Estimated by a model fitted to DFT

Task: estimate the ML-HSE06 result for beryllium substituting for aluminum next to an extra, interstitial cobalt atom in α-Al2O3 in R-3c.
Answer: complex binding energy, Be_Al(-1) + Co_i(+1) → Be_Al–Co_i(0) 1.06 eV

Task: estimate the estimated HSE06 result for the Fe_i defect next to the F_i defect in diamond cubic Si in Fd-3m.
Answer: binding energy (positive if they attract) (F_i(+1) + Fe_i(0) → F_i–Fe_i(+1)) 0.45 eV

Q: What does ML-HSE06 give for substitutional In on the Hf site adjacent to one Ge atom in place of a host Si atom in HfSiO4 in I41/amd?
A: The equilibrium binding energy at mid-gap is 0.05 eV.

Q: What does ML-predicted HSE06 give for the K-on-Zr substitution and a single N interstitial side by side in monoclinic ZrO2 in P21/c?
A: The pair binding energy at total charge +1 is 1.54 eV.

Task: estimate the ML-HSE06 result for the nearest-neighbour configuration of the Mo_Ga substitutional defect and one O atom in an interstitial position in β-Ga2O3.
Answer: fixed-charge binding energy for Mo_Ga(+1) + O_i(0) → Mo_Ga–O_i(+1) 0.98 eV

Task: estimate the surrogate HSE06 result for a single Mn interstitial paired with a single O atom replacing N at nearest-neighbour distance in wurtzite AlN in P63mc.
Answer: binding energy of the complex formed via O_N(+1) + Mn_i(+2) → O_N–Mn_i(+3) -1.31 eV

Task: estimate the surrogate HSE06 result for the 1NN complex of a single P atom replacing C with one Fe atom in an interstitial position in 4H-SiC.
Answer: binding energy of the complex formed via P_C(+1) + Fe_i(+1) → P_C–Fe_i(+2) -0.51 eV

Task: estimate the ML-estimated HSE06 result for Lu on C's site next to interstitial O in C in Fd-3m.
Answer: complex binding energy with E_F at the conduction band's bottom 0.59 eV

Task: estimate the estimated HSE06 result for magnesium substituting for indium paired with tantalum on the indium site in cubic InP in F-43m.
Answer: stabilization energy of the pair in Mg_In(-1) + Ta_In(+1) → Mg_In–Ta_In(0) 0.3 eV

Q: What does ML-estimated HSE06 give for substitutional Zn on the Ge site adjacent to a single Fe interstitial in diamond-cubic Ge in Fd-3m?
A: The E_B (neutral) is 1.51 eV.

Q: What does ML-estimated HSE06 give for the first-neighbour pair formed by a single Si atom replacing Zn and P at a site normally held by Zn in zinc-blende ZnS in F-43m?
A: The binding energy (positive if they attract) (Fermi level at mid-gap) is 0.05 eV.

Q: What does ML-estimated HSE06 give for a complex of substitutional P on the B site and the P_N substitutional defect at nearest-neighbour separation in cubic BN?
A: The binding energy (positive if they attract) (P_B(-2) + P_N(0) → P_B–P_N(-2)) is 1.45 eV.

Q: What does surrogate HSE06 give for Si on As's site next to interstitial Cu in zinc-blende GaAs?
A: The binding energy (positive if they attract) (Si_As(-1) + Cu_i(+1) → Si_As–Cu_i(0)) is 0.55 eV.

Task: estimate the ML-HSE06 result for Mn on the Hf site next to an O vacancy in monoclinic HfO2 in P21/c.
Answer: binding energy for Mn_Hf(-2) + v_O(+2) → Mn_Hf–v_O(0) 1.85 eV

Q: What does ML-HSE06 give for the Sc_Zn-Sn_Zn pair in wurtzite ZnO in P63mc?
A: The binding energy at E_F = the conduction band's bottom is 0.06 eV.

Task: estimate the ML-predicted HSE06 result for a nearest-neighbor pair of a V_Ga vacancy and a S_N substitution in wurtzite GaN in P63mc.
Answer: stabilization energy of the pair in S_N(+1) + v_Ga(-1) → S_N–v_Ga(0) 2.24 eV